Estimates, from a fitted model

# ML-estimated Poisson's ratio
SeCoFe | 0.28
B12Mo (I4/mmm) | 0.16
AgSe | 0.37
Pr<sub>10</sub>HoGa<sub>4</sub>NbO<sub>25</sub> | 0.30
NO3 (P213) | 0.28
Ba(HSe)<sub>2</sub> | 0.31
Zr<sub>2</sub>CdC (P6<sub>3</sub>/mmc, no. 194) | 0.25
PdPt$_4$Dy | 0.32